Estimates, from a fitted model

For each compound: ML-estimated thermal conductivity k [W/(m K)]; ML-estimated Debye temperature Θ_D [kelvin]; ML-estimated polycrystalline bulk modulus [GPa]; ML-estimated formation enthalpy per atom [eV per atom]
Ca1.004Mg0.9427Zn0.0393Fe0.011Mn0.003C2O6: 5.4 570 99 -2.38
Ba3As2: 0.89 180 33.5 -1.24
P0.92As0.08O1.01: 3.58 340 22.1 -1.76
Na4CaAs2: 1.92 320 32.9 -0.74
CaCe2H2O5: 2.57 390 88 -2.96
Y2ZnSe4: 2.14 240 62 -1.76
Sc2S0.02Mn1.98O7: 4.68 690 232 -2.83
FeIO: 4.35 210 35.0 -1.05
HgTe2: 0.86 140 30.4 -0.11
Al1.93Co0.07O3: 14.8 950 238 -3.40
Nd1.96Ce0.04O3: 2.72 360 134 -3.74
Hf(SeO3)2: 2.77 250 35.0 -1.87
BaLaPbS3F: 0.93 230 47.8 -2.26
SrEuGeSe4: 1.01 200 36.0 -1.52
ordered Cs5Y3SnI13.5Cl2.5: 0.312 120 12.8 -1.69
Lu2ZnSe4: 2.14 220 65 -1.68
Rb4In2Cu2Mo6O25: 1.56 280 40.1 -1.95
Eu5Be6P2As6Zn: 3.31 320 63 -0.90
Ni1.4La0.001Mo0.599O4: 5.6 460 144 -1.40
BaIn2GeS6: 0.82 240 38.2 -1.08
K2Cu5H8O6F8 (P21/c): 1.96 360 42.3 -1.62
SrNa8C4O7: 1.97 390 41.7 -1.55
Gd2MgO4: 3.06 440 134 -3.56
Cd0.87Mg0.13Te: 1.92 160 40.7 -0.57